Machine-learning estimates for materials that may not exist

[ML-r²SCAN] Pd3MnGe2 (Pmc21, orthorhombic): intraband plasma frequency = 3.2 eV
[ML-r²SCAN] Hf2MgNiSb5Pd3 (Cmmm, orthorhombic): intraband plasma frequency = 3.4 eV
[ML-r²SCAN] Zr4Sn3Si (Pm): intraband plasma frequency = 2.2 eV
[ML-r²SCAN] Zn4Ni4La3 (Immm, orthorhombic): intraband plasma frequency = 3.5 eV